Estimates, from a fitted model

Columns: ML-estimated volume per atom [Å³]; ML-estimated thermal conductivity λ [W/(m K)]; ML-estimated Debye temperature [K]; ML-estimated enthalpy of formation [eV/atom]
YMg4B3O10: 10.16, 3.7, 662, -3.1
C3KMgO3: 13.25, 3.0, 410, -1.4
Bi3Cl3CrH9: 17.05, 1.2, 162, -0.28
F7Na2Nb: 14.39, 1.6, 304, -3.2
CsF3FeO3P: 15.74, 2.4, 297, -2.6
NaCu(SeO4)F: 12.72, 2.2, 357, -1.4
Ag3Na3P2: 21.9, 1.2, 224, -0.29
RbAl0.4Au0.6I4O12: 16.04, 1.1, 214, -0.67
Al2K2Se7: 28.8, 0.8, 174, -1.0
Li1.98Na0.02O: 8.28, 13, 927, -2.1
Cl2H4MnO8Si3: 13.14, 2.0, 384, -2.1
C6H4Cl5HgSTe2: 18.91, 1.2, 158, -0.07
Li4H9Pd2 (space group P-1): 9.35, 3.7, 379, -0.30
I3RbW: 39.2, 0.57, 103, -0.77
AlCeSc: 25.1, 5.2, 254, -0.40
B10Nd3Os29Si4: 13.18, 10, 348, -0.26